Estimated by a model fitted to DFT

* diamond cubic Si, iron–cobalt complex (Fe_{i}–Co_{i}): estimated HSE06 E_bind (neutral defects, energy released on pairing) 0.34 eV
* CuAu-type In0.5Ga0.5As, vacancy–lithium complex (v_{In}–Li_{In}), ordered arrangement of the alloy atoms: ML-HSE06 E_bind (Li_{In} (q = -1) + v_{In} (q = -1) -> (Li_{In}-v_{In}) (q = -2), energy released on pairing) 0.34 eV
* zinc-blende GaAs, tungsten–manganese complex (W_{Ga}–Mn_{Ga}): estimated HSE06 E_bind (n-type limit, EF = Ec, energy released on pairing) 0.26 eV
* α-SnO in P4/nmm, Re on Sn's site next to interstitial Na: estimated HSE06 E_bind (neutral defects, energy released on pairing) -0.1 eV
* beta-Ga2O3, potassium–iron complex (K_{Ga}–Fe_{Ga}): ML-predicted HSE06 E_bind (Fe_{Ga} (q = 0) + K_{Ga} (q = -2) -> (Fe_{Ga}-K_{Ga}) (q = -2), energy released on pairing) 0.12 eV
* h-BN in P63/mmc, La on B's site next to Na on B's site: ML-predicted HSE06 E_bind (La_{B} (q = +1) + Na_{B} (q = 0) -> (La_{B}-Na_{B}) (q = +1), energy released on pairing) 2.54 eV
* 2H-WS2, vacancy–arsenic complex (v_{W}–As_{W}): ML-predicted HSE06 E_bind (As_{W} (q = 0) + v_{W} (q = 0) -> (As_{W}-v_{W}) (q = 0), energy released on pairing) 0.4 eV
* 2H-MoS2 in P63/mmc, Ag on Mo's site next to interstitial H: ML-predicted HSE06 E_bind (Ag_{Mo} (q = -2) + H_{i} (q = +1) -> (Ag_{Mo}-H_{i}) (q = -1), energy released on pairing) 1.48 eV